Crystal & Method & Remark & Effective work function [eV] \\
\hline
largely disordered IrPt/a-SiO₂ stack & ML-r2SCAN & a learned potential made the glass; this method failed a lab check & 5.2 \\